compound & functional & remark & result \\
\hline
BiScO$_3$–Sr$_x$Ca$_{1-x}$HfO$_3$ (x = 0.5) heterointerface grown on BiScO$_3$(001) & an ML model of a dielectric-dependent hybrid with spin–orbit coupling & this method failed a lab check & conduction band offset (Sr$_{0.5}$Ca$_{0.5}$HfO$_3$ relative to BiScO$_3$) 1.70 eV \\
KNb$_x$Sb$_{1-x}$O$_3$ (x = 0.5)–LaSc$_x$Lu$_{1-x}$O$_3$ (x = 0.5) heterointerface grown on SrTiO$_3$(001) & an ML model of a dielectric-dependent hybrid with spin–orbit coupling & this method failed a lab check & conduction band offset (LaSc$_{0.5}$Lu$_{0.5}$O$_3$ relative to KNb$_{0.5}$Sb$_{0.5}$O$_3$) 2.32 eV \\
Sr0.5Ca0.5Zr0.75Ti0.25O3/LaScO3 on PbTiO3(001) & an ML model of a dielectric-dependent hybrid with spin–orbit coupling & this method failed a lab check & conduction band offset (LaScO$_3$ relative to Sr$_{0.5}$Ca$_{0.5}$Zr$_{0.75}$Ti$_{0.25}$O$_3$) 1.72 eV \\
SrZrO$_3$–PbHfO$_3$ heterointerface grown on LaScO$_3$(001) & an ML model of a dielectric-dependent hybrid with spin–orbit coupling & this method failed a lab check & conduction band offset (PbHfO$_3$ relative to SrZrO$_3$) -1.24 eV \\
β-Al0.25In0.25Ga1.5O3/β-AlGaO3 on β-Al0.5Ga1.5O3(010) & an ML model of a dielectric-dependent hybrid with spin–orbit coupling & this method failed a lab check & conduction band offset (β-AlGaO$_3$ relative to β-Al$_{0.25}$In$_{0.25}$Ga$_{1.5}$O$_3$) 1.16 eV \\
Sr$_{0.5}$Pb$_{0.5}$Sn$_{0.75}$Ti$_{0.25}$O$_3$–Sr$_x$Ca$_{1-x}$TiO$_3$ (x = 0.5) heterointerface grown on LaScO$_3$(001) & an ML model of a dielectric-dependent hybrid with spin–orbit coupling & this method failed a lab check & conduction band offset (Sr$_{0.5}$Ca$_{0.5}$TiO$_3$ relative to Sr$_{0.5}$Pb$_{0.5}$Sn$_{0.75}$Ti$_{0.25}$O$_3$) -0.89 eV \\
BaTiO3/BiAl0.25Sc0.75O3 heterojunction grown on Ba0.5Pb0.5TiO3(001) & an ML model of a dielectric-dependent hybrid with spin–orbit coupling & this method failed a lab check & conduction band offset (BiAl$_{0.25}$Sc$_{0.75}$O$_3$ relative to BaTiO$_3$) 0.96 eV \\
β-Al0.75Ga1.25O3/β-Al1.5In0.5O3 on β-In0.25Ga1.75O3(010) & an ML model of a dielectric-dependent hybrid with spin–orbit coupling & this method failed a lab check & conduction band offset (β-Al$_{1.5}$In$_{0.5}$O$_3$ relative to β-Al$_{0.75}$Ga$_{1.25}$O$_3$) 0.11 eV \\
β-AlGaO$_3$–β-(Al$_x$Ga$_{1-x}$)$_2$O$_3$ (x = 0.375) heterointerface grown on β-Al$_{0.25}$Ga$_{1.75}$O$_3$(010) & an ML model of a dielectric-dependent hybrid with spin–orbit coupling & this method failed a lab check & conduction band offset (β-Al$_{0.75}$Ga$_{1.25}$O$_3$ relative to β-AlGaO$_3$) -0.32 eV \\
PbTiO$_3$–Ca$_{0.5}$Pb$_{0.5}$Hf$_{0.5}$Ge$_{0.5}$O$_3$ heterointerface grown on NaNbO$_3$(001) & an ML model of a dielectric-dependent hybrid with spin–orbit coupling & this method failed a lab check & conduction band offset (Ca$_{0.5}$Pb$_{0.5}$Hf$_{0.5}$Ge$_{0.5}$O$_3$ relative to PbTiO$_3$) 2.02 eV \\
β-(In$_x$Ga$_{1-x}$)$_2$O$_3$ (x = 0.25)–β-AlIn$_x$Ga$_{1-x}$O$_3$ (x = 0.25) heterointerface grown on β-Ga$_2$O$_3$(001) & an ML model of a dielectric-dependent hybrid with spin–orbit coupling & this method failed a lab check & conduction band offset (β-AlIn$_{0.25}$Ga$_{0.75}$O$_3$ relative to β-In$_{0.5}$Ga$_{1.5}$O$_3$) 0.87 eV \\
BaSnO$_3$–YGa$_x$Lu$_{1-x}$O$_3$ (x = 0.25) heterointerface grown on KNb$_{0.5}$Sb$_{0.5}$O$_3$(001) & an ML model of a dielectric-dependent hybrid with spin–orbit coupling & this method failed a lab check & conduction band offset (YGa$_{0.25}$Lu$_{0.75}$O$_3$ relative to BaSnO$_3$) 3.41 eV \\
La$_x$Bi$_{1-x}$AlO$_3$ (x = 0.5)–LaSc$_x$Lu$_{1-x}$O$_3$ (x = 0.75) heterointerface grown on SrTiO$_3$(001) & an ML model of a dielectric-dependent hybrid with spin–orbit coupling & this method failed a lab check & conduction band offset (LaSc$_{0.75}$Lu$_{0.25}$O$_3$ relative to La$_{0.5}$Bi$_{0.5}$AlO$_3$) 1.99 eV \\
LaScO$_3$–PbTiO$_3$ heterointerface grown on NdScO$_3$(001) & an ML model of a dielectric-dependent hybrid with spin–orbit coupling & this method failed a lab check & conduction band offset (PbTiO$_3$ relative to LaScO$_3$) -2.76 eV \\
Ba0.5Pb0.5TiO3/SrZr0.75Hf0.25O3 on LaAl0.75Sc0.25O3(001) & an ML model of a dielectric-dependent hybrid with spin–orbit coupling & this method failed a lab check & conduction band offset (SrZr$_{0.75}$Hf$_{0.25}$O$_3$ relative to Ba$_{0.5}$Pb$_{0.5}$TiO$_3$) 2.05 eV \\
CaHfO$_3$–CaSnO$_3$ heterointerface grown on LaScO$_3$(001) & an ML model of a dielectric-dependent hybrid with spin–orbit coupling & this method failed a lab check & conduction band offset (CaSnO$_3$ relative to CaHfO$_3$) -2.38 eV \\